Estimates from a network trained on simulations for materials that may not exist (not first-principles results):

Task: estimate the ML-r2SCAN+rVV10 with HSE06 band edges result for a Pna21 MgSiN2 (010)/Amm2 BaTiO3 (100) heterostructure.
Answer: barrier height for holes going from MgSiN2 to BaTiO3 1.08 eV

Q: What does ML-r2SCAN+rVV10 give for BiSbP2S6 [P-1]?
A: The directionally averaged lattice thermal conductivity κ_l at 300 K for a monoisotopic composition (Peierls–Boltzmann equation, r2SCAN) is 1.03 W/m·K.

Task: estimate the ML-r2SCAN+rVV10 result for Cmcm ScGe2 (010)/C2/m SrBi2O4 (100) (remark: this method failed a lab check).
Answer: work of separation W_sep 0.90 J/m²

Task: estimate the ML-DFT-r2SCAN result for an intermetallic Ca2Pt3AuGa4(10-11) slab [R3m].
Answer: work function 3.47 eV